Machine-learning estimates for possibly hypothetical materials

Co2Ti12Na3N (001) surface [No. 129] by ML-r2SCAN meta-GGA -> vacuum work function 2.69 eV